These calculated values have been blurred a little, so none is exact.

In approximate r²SCAN, the impurity transfer energy from bulk GaAs to bulk In0.25Ga0.75As associated with Ge in place of Ga or In at the interface of In0.25Ga0.75As on GaAs(001) (1.56×10¹⁴ per cm²) is -0.02 eV.
Applied to interstitial Na at the Ge/Si(001) interface (1.69×10¹⁴ per cm²), approximate r²SCAN gives the transfer energy from bulk Si to bulk Ge as -0.31 eV.
With exchange and correlation described by approximate HSE, the impurity transfer energy from bulk GaAs to bulk In0.5Ga0.5P for H_i at the In0.5Ga0.5P/GaAs(001) heterointerface (1.56×10¹⁴ per cm²) is -0.29 eV.
Evaluating the partitioning energy (bulk Si minus bulk Si0.75Ge0.25) for the Si/Si0.75Ge0.25(001) heterostructure with Bi replacing an interfacial Ge or Si atom (1.66×10¹⁴ per cm²) (remark: the alloy is an ordered stand-in) with approximate r²SCAN gives 0.1 eV.
The approximate r²SCAN energy to move the dopant from the silicon interior to the Si0.5Ge0.5 interior for substitutional In on Ge or Si sites at the Si0.5Ge0.5/Si(110) interface (1.19×10¹⁴ per cm²) (remark: the alloy is an ordered stand-in) is about -0.2 eV.
We report the approximate HSE impurity transfer energy from bulk In0.5Ga0.5P to bulk In0.5Al0.5P for N incorporated on the P sublattice at the In0.5Al0.5P-on-In0.5Ga0.5P(001) interface (1.55×10¹⁴ per cm²) as about -0.68 eV.
[approximate r²SCAN] The impurity transfer energy from bulk In0.5Ga0.5As to bulk In0.5Al0.5As for Si in place of Al, Ga or In at the interface of In0.5Al0.5As on In0.5Ga0.5As(001) (1.44×10¹⁴ per cm²) is 0.18 eV.
When the Si-on-Al or Si-on-Ga substitutional defect at the interface of Al0.25Ga0.75As on (001) GaAs (1.56×10¹⁴ per cm²) is treated with approximate r²SCAN, the impurity transfer energy from bulk GaAs to bulk Al0.25Ga0.75As is about 0.16 eV.
The impurity transfer energy from bulk InP to bulk In0.5Ga0.5As for the Al-on-Ga or Al-on-In substitutional defect at the interface of In0.5Ga0.5As on (001) InP (1.43×10¹⁴ per cm²), according to approximate r²SCAN, is 0.14 eV.
Turning to F_i at the AlAs/GaAs(001) heterointerface (1.56×10¹⁴ per cm²), the approximate HSE impurity transfer energy from bulk GaAs to bulk AlAs amounts to -0.62 eV.
Density functional theory with approximate r²SCAN puts the energy to move the dopant from the silicon interior to the Si0.75Ge0.25 interior for substitutional Pb on Ge or Si sites at the Si0.75Ge0.25/Si(001) interface (1.69×10¹⁴ per cm²) (remark: the alloy is an ordered stand-in) at -0.10 eV.
Approximate HSE puts the transfer energy from bulk Si to bulk Ge for C substituting for Ge or Si at the Ge/Si(111) heterointerface (1.95×10¹⁴ per cm²) at about 0.14 eV.
System: the Be-on-Al or Be-on-Ga substitutional defect at the interface of Al0.25Ga0.75As on (001) GaAs (1.56×10¹⁴ per cm²); functional: approximate r²SCAN; impurity transfer energy from bulk GaAs to bulk Al0.25Ga0.75As: 0.0 eV.
The approximate HSE functional places the energy to move the dopant from the silicon interior to the Si0.5Ge0.5 interior for Mg in place of Ge or Si at the interface of Si0.5Ge0.5 on Si(111) (1.95×10¹⁴ per cm²) (remark: the alloy is an ordered stand-in) at about -0.6 eV.
